Estimated by a model fitted to DFT

## wurtzite BeO [P6$_3$mc, No. 186], $\mathrm{H_{i}}$–$\mathrm{Cl_{O}}$ center
ML-HSE06 hybrid DFT results
remark: shallow levels aren't counted
charge-state transition level (−2/0) under the CBM: 0.48 eV

## tetragonal rutile SnO$_2$, $\mathrm{N_{i}}$–$\mathrm{C_{O}}$ center
ML-estimated HSE06 hybrid DFT results
remark: shallow levels aren't counted
charge-state transition level (+3/+5) under the CBM: 1.57 eV